## CaTi(PO4)2 [C2/m]
ML-r2SCAN meta-GGA results
conduction-band effective mass: 3.5 m₀